Estimates, from a fitted model

For each compound: ML-estimated thermal expansion coefficient [10⁻⁶/K]; ML-estimated atomic volume [Å^3]; ML-estimated Debye temperature [K]
BaRh₁.₉₉Cu₀.₀₁O₄ 9, 13.69, 302
YVF₃.₉C₂.₆ 11, 14.45, 381
Na3B5O9 21, 10.91, 471
Na₀.₉₈Fe₀.₆₁Co₀.₃₉O₂ 10, 10.36, 542
La2Si3Ni2O11 10, 11.72, 512
Sr₄ErB₃O₁₀ 10, 13.47, 409
EuMoO₄ (europium(II) molybdate) 10, 13.87, 349
RbNaSiF₆ 29, 14.76, 276
MgLi₂GeS₄ 10, 20.7, 355
Zr(MoH₄)₂ 12, 7.49, 474
Hf0.85Ti0.15C0.94 7.4, 12.48, 578
RbSc(WO₄)₂ 10, 18.01, 258
HfTe₂O₈ (P2₁3) 0.6, 13.71, 400
CrGaO3 7.7, 9.72, 633
Li₀.₃₇₅K₀.₁₂₅MnO₂ 13, 10.71, 453
Cr₂Cd₃Si₃O₁₂ 6.6, 10.82, 528